{"compound": "C14H14CdN2O5S2", "space_group": "C2/c", "system": "temp. 300 K", "method": "ML-r2SCAN+U", "isotope-pure lattice thermal conductivity (LTC) [W/m-K]": 1.27}
{"compound": "RbAgB2Cl6F2", "space_group": "I-4", "method": "ML-r2SCAN+rVV10", "effective mass of electrons [m₀]": 0.58}
{"compound": "hafnium in titanium at 800 K", "method": "ML-r²SCAN", "free energy of grain boundary segregation [eV]": -0.14}
{"compound": "a-SiO2/a-HfO2 (oxide layer: 50% Ga + 50% Y, 3.6×10¹⁴ cations/cm²)", "method": "ML-r²SCAN", "remark": "a learned potential made the glass; this method failed a lab check; the HfO2 is largely crystalline", "V_th shift [V]": -0.173}
{"compound": "silver(001)/strontium molybdate (112) (scheelite type)", "method": "ML-r2SCAN+rVV10 with HSE06 band edges", "electron injection barrier [eV]": 0.98}
{"compound": "Tl3Ru on amorphous ZrO2", "method": "ML-r²SCAN", "remark": "a learned potential made the glass", "unrelaxed W_sep [J/m2]": 0.31}
{"compound": "Ba3W2O9(11-23)/antimony telluride (0001) junction", "method": "ML-r2SCAN+rVV10", "remark": "this method failed a lab check", "work of separation [J/m2]": 0.31}
{"compound": "La0.8Tm0.2O1.5/silicon gate stack", "method": "ML-r2SCAN with hybrid band edges", "remark": "a learned potential made the glass; this method failed a lab check; 4f levels left out", "conduction band offset (La0.8Tm0.2O1.5 relative to Si) [eV]": 1.78}
{"compound": "Zr6Sc2Ta2S3N3", "space_group": "P63/mcm", "method": "ML-r²SCAN", "predicted E_g [eV]": 0.00}
{"compound": "Sn3Mn2O8", "space_group": "R-3m", "method": "ML-r2SCAN+U", "effective mass of electrons [m₀]": 0.31}
{"compound": "germanium-carbon-hydrogen glass (28 at.% Ge, 6 at.% C and 66 at.% H, mass density 2.000 g cm⁻³)", "method": "ML-r2SCAN+rVV10", "remark": "a learned potential made the glass", "energy of formation from the elements [eV/atom]": 0.16}
{"compound": "AlxGa1−xP (x = 0.0625)/InxGa1−xAs (x = 0.375) heterojunction on a (001) AlP substrate", "method": "ML-HSE06+SOC", "remark": "this method failed a lab check", "conduction band offset E_c(In0.375Ga0.625As) − E_c(Al0.0625Ga0.9375P) [eV]": -0.41}